Estimates, from a fitted model

Table. ML-estimated volume per atom [Å³/atom].
Ag2BeS4Si: 18.95
BrF4I6N: 29.4
Al2GeNa2Se6: 26.4
C4ErH5I2O7S: 15.29
sodium vanadium bismuth oxide (Na3V2BiO8): 14.12
intermetallic La2Ga3Pt: 22.3
strontium calcium tin oxide (Sr3CaSn2O6): 17.46
EuGdAgSe3: 25.5
NaO8P2V (space group P21/c): 12.39
sodium gallium iridium oxide (NaGaIr4O8): 11.36
O21P2Pb4Se6 (space group Fdd2): 14.80
erbium zinc silicide (Er2Zn3Si4): 17.45
intermetallic TiAgCu2: 14.13
Fe2N2O8Sr: 12.68
Ge6Nd4Rh7: 18.07
terbium chromium antimonide (TbCrSb): 22.5
Rb3Zr7BBr20: 29.8
TbTm2IO4: 17.18
lanthanum niobium oxide (LaNbO3): 13.19
PSeTa: 17.91
C6H5O3NaSF4: 11.29
Li3MoF3O3: 10.77
barium sodium aluminum fluoride (BaNaAl2F9): 12.62
Fe2S3: 15.86
samarium magnesium fluoride (SmMgF): 20.4
Ge2O7Se3Tb4: 15.83
cesium zinc gold sulfide (CsZnAuS2) (space group Cmme): 26.5
C12F10IN: 13.60
Br3Ce3Ru: 30.2
H32K2O24S2Zn: 9.49
NiAg2Ge0.7Si0.3S4 (space group I222): 19.71
praseodymium arsenide (Pr2As) (space group Pnma): 27.7